Surrogate-model predictions

Li<sub>2</sub>O (111) on an AlAs (110) substrate
functional: surrogate r2SCAN+rVV10
separation work: 0.31 J m⁻²

TiRu (110) on a MoSi<sub>2</sub> (101) substrate
functional: surrogate r2SCAN+rVV10
separation work: 4.69 J m⁻²

Ag (100) on a MgTe<sub>2</sub> (100) substrate
functional: surrogate r2SCAN+rVV10
remark: this method failed a lab check: work of separation
separation work: 0.82 J m⁻²

Ga(010) on MgF2(101) (rutile structure)
functional: surrogate r2SCAN+rVV10
remark: this method failed a lab check: a work of adhesion's change between two substrates
ideal work of separation (W<sub>sep</sub>): 0.4 J m⁻²

tetragonal MoO<sub>2</sub> (100) on a Mo<sub>5</sub>Ge<sub>3</sub> (110) substrate
functional: surrogate r2SCAN+rVV10
separation work: 2.48 J m⁻²

Cmc21 K2S3(110) on Pnma CaH2(011)
functional: surrogate r2SCAN+rVV10
separation work: 0.52 J m⁻²

Ni<sub>3</sub>Si (100) on a Li (110) substrate
functional: surrogate r2SCAN+rVV10
separation work: 2.54 J m⁻²

Sb<sub>2</sub>Se<sub>3</sub> (101) on a BaH<sub>2</sub> (100) substrate
functional: surrogate r2SCAN+rVV10
separation work: 0.5 J m⁻²

P4/mmm MnPt(101) on P63/mmc Ru(10-11)
functional: surrogate r2SCAN+rVV10
separation work: 4.55 J m⁻²

WTe<sub>2</sub> (001) on a BeP<sub>2</sub> (11-1) substrate
functional: surrogate r2SCAN+rVV10
remark: this method failed a lab check: work of separation
separation work: 0.33 J m⁻²

LaPt<sub>2</sub> (100) on a K<sub>2</sub>Se<sub>3</sub> (010) substrate
functional: surrogate r2SCAN+rVV10
remark: this method failed a lab check: work of separation
separation work: 2.48 J m⁻²

P6222 NbGe2(0001) on Fm-3m CaO(100)
functional: surrogate r2SCAN+rVV10
remark: this method failed a lab check: work of separation
separation work: 0.97 J m⁻²